{"compound": "Ta₃Sn deposited on AlGaN₂(0001)", "method": "ML-r2SCAN with HSE06 band edges", "remark": "this method failed a lab check", "electron barrier height [eV]": 1.05}
{"compound": "LaPt₂ deposited on c-BN(110)", "method": "ML-r2SCAN with HSE06 band edges", "remark": "this method failed a lab check", "electron barrier height [eV]": 2.18}